# Predictions of a model fitted to DFT for possibly hypothetical materials (not simulated directly)

Q: What does ML-r2SCAN+rVV10 give for the (213) surface of Fe4Cu2NiRh5 (I4/mmm)?
A: The surface energy γ is 2.64 J/m².

Q: What does ML-r2SCAN give for the (21-31) surface of Ba4CeO6 (R-3c)?
A: The surface energy γ is 0.70 J/m².